Estimated by a model fitted to DFT

ML-estimated HSE06 hybrid DFT run on zinc-blende GaAs (F-43m, no. 216), Be(Ga)–As(i) center finished: complex binding energy (Be(Ga)[-] + As(i)[-] -> (Be(Ga)-As(i))[2-], energy cost of separating the pair) = 0.14 eV
surrogate HSE06 hybrid DFT run on zinc-blende CdTe, Br(Te)–Mn(i) center finished: complex binding energy (E_F at the VBM, energy cost of separating the pair) = -0.52 eV
ML-estimated HSE06 hybrid DFT run on zinc-blende GaP (F-43m), In on Ga's site next to interstitial N finished: complex binding energy (In(Ga)[0] + N(i)[+] -> (In(Ga)-N(i))[+], energy cost of separating the pair) = 0.1 eV
surrogate HSE06 hybrid DFT run on 4H-SiC, As(Si)–Ni(i) center finished: complex binding energy (E_F at the VBM, energy cost of separating the pair) = -0.71 eV
ML-predicted HSE06 hybrid DFT run on β-Si3N4 (P63/m), Ga on Si's site next to La on Si's site finished: complex binding energy (Ga(Si)[0] + La(Si)[+] -> (Ga(Si)-La(Si))[+], energy cost of separating the pair) = 0.6 eV
ML-predicted HSE06 hybrid DFT run on wurtzite ZnO (P63mc, no. 186), C(O)–Mo(Zn) center finished: complex binding energy (C(O)[-] + Mo(Zn)[+] -> (C(O)-Mo(Zn))[0], energy cost of separating the pair) = 1.79 eV
ML-predicted HSE06 hybrid DFT run on C-type Y2O3, Ge(Y)–La(Y) center finished: complex binding energy (Ge(Y)[2-] + La(Y)[0] -> (Ge(Y)-La(Y))[2-], energy cost of separating the pair) = 0.2 eV
estimated HSE06 hybrid DFT run on HfZrO4 (Pc), Ga on Hf's site next to S on O's site, an ordered alloy finished: complex binding energy (Ga(Hf)[-] + S(O)[4+] -> (Ga(Hf)-S(O))[3+], energy cost of separating the pair) = 2.68 eV
estimated HSE06 hybrid DFT run on 2H-WSe2 (P63/mmc), C on Se's site next to Re on W's site finished: complex binding energy (neutral defects, energy cost of separating the pair) = 1.17 eV
ML-HSE06 hybrid DFT run on CuAu-I ordered In0.5Ga0.5As (P-4m2, no. 115), Sn(In)–Sr(In) center, long-range-ordered alloy finished: complex binding energy (neutral defects, energy cost of separating the pair) = 0.89 eV
ML-HSE06 hybrid DFT run on o-HfO2 (Pca21, no. 29), Y(Hf)–Cu(i) center finished: complex binding energy (Y(Hf)[-] + Cu(i)[2+] -> (Y(Hf)-Cu(i))[+], energy cost of separating the pair) = 0.48 eV
ML-predicted HSE06 hybrid DFT run on hexagonal BN, Al(B)–Br(N) center finished: complex binding energy (Al(B)[-] + Br(N)[0] -> (Al(B)-Br(N))[-], energy cost of separating the pair) = 2.22 eV
ML-predicted HSE06 hybrid DFT run on MgO (Fm-3m), B on Mg's site next to C on O's site finished: complex binding energy (B(Mg)[+] + C(O)[-] -> (B(Mg)-C(O))[0], energy cost of separating the pair) = 2.62 eV
estimated HSE06 hybrid DFT run on zinc-blende InP (F-43m, no. 216), Cd(In)–Si(P) center finished: complex binding energy (neutral defects, energy cost of separating the pair) = 0.24 eV
ML-HSE06 hybrid DFT run on hexagonal La2O3 (P-3m1, no. 164), Ga(O)–Se(O) center finished: complex binding energy (Ga(O)[0] + Se(O)[0] -> (Ga(O)-Se(O))[0], energy cost of separating the pair) = 0.98 eV
ML-estimated HSE06 hybrid DFT run on α-Al2O3 (R-3c, no. 167), Cl(O)–Sr(Al) center finished: complex binding energy (Cl(O)[-] + Sr(Al)[-] -> (Cl(O)-Sr(Al))[2-], energy cost of separating the pair) = 0.49 eV
ML-estimated HSE06 hybrid DFT run on bixbyite In2O3, Al(In)–Nb(In) center finished: complex binding energy (neutral defects, energy cost of separating the pair) = 0.11 eV
surrogate HSE06 hybrid DFT run on wurtzite GaN, Ge(Ga)–Na(i) center finished: complex binding energy (Ge(Ga)[+] + Na(i)[+] + 2 e⁻ -> (Ge(Ga)-Na(i))[0], energy cost of separating the pair) = -0.36 eV
estimated HSE06 hybrid DFT run on ZnGaInO4 (P2/m, no. 10), Sc(In)–Y(Ga) center, long-range-ordered alloy finished: complex binding energy (Sc(In)[0] + Y(Ga)[+] -> (Sc(In)-Y(Ga))[+], energy cost of separating the pair) = 0.16 eV
surrogate HSE06 hybrid DFT run on zinc-blende Si0.5Ge0.5 (F-43m, no. 216), Mg(Si)–Fe(i) center, long-range-ordered alloy finished: complex binding energy (E_F at the VBM, energy cost of separating the pair) = 0.77 eV
ML-HSE06 hybrid DFT run on sinoite (Si2N2O), As(Si)–C(N) center finished: complex binding energy (As(Si)[+] + C(N)[-] -> (As(Si)-C(N))[0], energy cost of separating the pair) = 1.98 eV
ML-estimated HSE06 hybrid DFT run on α-SnO (P4/nmm, no. 129), K(Sn)–Si(Sn) center finished: complex binding energy (K(Sn)[-] + Si(Sn)[0] -> (K(Sn)-Si(Sn))[-], energy cost of separating the pair) = 0.32 eV
ML-predicted HSE06 hybrid DFT run on monoclinic ZrO2, Nb(Zr)–Sn(Zr) center finished: complex binding energy (Nb(Zr)[0] + Sn(Zr)[2-] -> (Nb(Zr)-Sn(Zr))[2-], energy cost of separating the pair) = 0.13 eV
ML-estimated HSE06 hybrid DFT run on molybdenite (MoS2) (P63/mmc, no. 194), Mg(Mo)–Se(S) center finished: complex binding energy (E_F at the VBM, energy cost of separating the pair) = 0.31 eV